Output of a DFT surrogate for known or invented materials (not calculations):

## LuIn₃O₆ (lutetium indium oxide) (Ia3̄), V_O⁰, O-rich
ML-r²SCAN results
change in total magnetization: 0.0 Bohr magnetons

## Nb-Pd-In compound NbPd₉In₂ (P4/mmm), V_In⁰, In-rich
ML-r²SCAN results
change in total magnetization: 0.0 Bohr magnetons

## Y₃As₂Te (P6̄m2), V_As⁰, As-rich
ML-r²SCAN results
change in total magnetization: 0.0 Bohr magnetons

## RuB (ruthenium monoboride) (I4₁/amd), V_Ru⁰, Ru-rich
ML-r²SCAN results
change in total magnetization: 0.0 Bohr magnetons

## Sr2SiO4 (Pnma), neutral Si vacancy, Si-rich
ML-r²SCAN results
change in total magnetization: 0.0 Bohr magnetons

## ZnAl₂SnO₆ (zinc aluminum tin oxide) (P1), V_Al⁰, Al-rich
ML-r²SCAN results
change in total magnetization: 1.2 Bohr magnetons

## SbTa7O19 (P-6c2), neutral O vacancy, O-rich
ML-r²SCAN results
change in total magnetization: 0.0 Bohr magnetons

## Ir-Co compound Ir₂Co₁₁ (I4̄3m), V_Co⁰, Co-rich
ML-r²SCAN results
change in total magnetization: -1.5 Bohr magnetons

## Bi₂RuO₅ (bismuth ruthenium oxide) (Pnma), V_O⁰, O-rich
ML-r²SCAN results
change in total magnetization: 0.0 Bohr magnetons

## Cu₇Se₄ (copper selenide) (P2₁2₁2), V_Se⁰, Se-rich
ML-r²SCAN results
change in total magnetization: 0.0 Bohr magnetons

## Zr₁₆Fe₄CoSi₃ (zirconium iron cobalt silicide) (P6̄m2), V_Fe⁰, Fe-rich
ML-r²SCAN results
change in total magnetization: 1.4 Bohr magnetons

## Cr₃Ba₂As₂O₂ (I4/mmm), V_As⁰, As-rich
ML-r²SCAN results
change in total magnetization: 0.0 Bohr magnetons

## Ti-In compound Ti₂In (P6₃/mmc), V_Ti⁰, Ti-rich
ML-r²SCAN results
change in total magnetization: 1.1 Bohr magnetons

## Pt₃Ta₂Se₇S (Pbam), V_Ta⁰, Ta-rich
ML-r²SCAN results
change in total magnetization: 0.9 Bohr magnetons

## YCoBC (P4/nmm), neutral Y vacancy, Y-rich
ML-r²SCAN results
change in total magnetization: 0.1 Bohr magnetons

## Nb₁₂MoO₃₃ (niobium molybdenum oxide) (C2), V_Mo⁰, Mo-rich
ML-r²SCAN results
change in total magnetization: 0.1 Bohr magnetons

## Ti₄FeS₄ (titanium iron sulfide) (P6/mmm), V_Ti⁰, Ti-rich
ML-r²SCAN results
change in total magnetization: 0.0 Bohr magnetons

## La4MgCu (F-43m), neutral Cu vacancy, Cu-rich
ML-r²SCAN results
change in total magnetization: 0.0 Bohr magnetons

## Li₈Sb₄MoO₁₇ (I4̄m2), V_O⁰, O-rich
ML-r²SCAN results
change in total magnetization: 0.0 Bohr magnetons

## Na2Te2O7 (P-1), neutral O vacancy, O-rich
ML-r²SCAN results
change in total magnetization: 0.0 Bohr magnetons

## Hf-Al compound Hf₄Al₃ (P6/mmm), V_Al⁰, Al-rich
ML-r²SCAN results
change in total magnetization: 0.0 Bohr magnetons

## V-Cu compound VCu₃ (P6̄m2), v_Cu⁰, Cu-rich
ML-r²SCAN results
change in total magnetization: 0.0 Bohr magnetons

## AlCrN₂ (aluminum chromium nitride) (P4/mmm), V_Cr⁰, Cr-rich
ML-r²SCAN results
change in total magnetization: 3.4 Bohr magnetons

## Zr-Ta-Co compound ZrTaCo (Fddd), V_Zr⁰, Zr-rich
ML-r²SCAN results
change in total magnetization: 0.0 Bohr magnetons

## Zr₂PdP (zirconium palladium phosphide) (P2₁/m), V_P⁰, P-rich
ML-r²SCAN results
change in total magnetization: 0.0 Bohr magnetons

## SrCd₃Se₄ (strontium cadmium selenide) (Pmn2₁), V_Sr⁰, Sr-rich
ML-r²SCAN results
change in total magnetization: 0.0 Bohr magnetons

## AlZr₃As₂ (aluminum zirconium arsenide) (P6₃/mmc), V_Al⁰, Al-rich
ML-r²SCAN results
change in total magnetization: 0.0 Bohr magnetons

## BiMg₂O₆As (Cmcm), V_O⁰, O-rich
ML-r²SCAN results
change in total magnetization: 0.0 Bohr magnetons

## ZnGeN₂ (zinc germanium nitride) (Pna2₁), V_N⁰, N-rich
ML-r²SCAN results
change in total magnetization: 1.0 Bohr magnetons

## CsZnBe₃F₉ (cesium zinc beryllium fluoride) (P6̄c2), V_Be⁰, Be-rich
ML-r²SCAN results
change in total magnetization: 1.2 Bohr magnetons

## Nb3Zn6TeAu3O20 (P21/c), neutral Au vacancy, Au-rich
ML-r²SCAN results
change in total magnetization: 1.1 Bohr magnetons

## Zn₃BN₃ (P6₃/mmc), V_B⁰, B-rich
ML-r²SCAN results
change in total magnetization: 1.1 Bohr magnetons